| compound | symmetry | functional | remark | result |
|---|---|---|---|---|
| rhombohedral Ga₇Te₁₀(011̄2)/tetragonal copper gallium diselenide (110) interface | - | ML-r2SCAN+rVV10 with HSE06 band edges | - | valence band offset of Ga₇Te₁₀ with respect to CuGaSe₂ 0.06 eV |
| C13H14N2Se | P-1 | ML-r2SCAN+rVV10 | - | valence-band hole effective mass 7.3 m₀ |
| Pt₂Te₃S | #12 | ML-r2SCAN+rVV10 | - | bulk modulus 42.5 GPa |
| K₄VTe₇ | #4 | ML-r2SCAN+rVV10 | without LO-TO splitting | highest-frequency Γ mode without LO–TO splitting 250 cm-1 |
| amorphous Hf68Al20Zr12 oxide | - | ML-r²SCAN | a learned potential made the glass | ε(0) 17.9 |
| CsPd₃Au₂ | #191 | ML-r²SCAN | - | ρ(300 K) 18.7 uOhm cm |
| 1L-α-In₂Se₃ (tetrahedral indium down) on an antimony(011̄2) electrode | - | ML-r2SCAN+rVV10 | - | unrelaxed work of separation W_sep 0.28 J/m^2 |
| monolayer BiOI on Hf(0001) | - | ML-r2SCAN+rVV10 with HSE06 band edges | this method failed a lab check | Schottky barrier Φn -0.71 eV |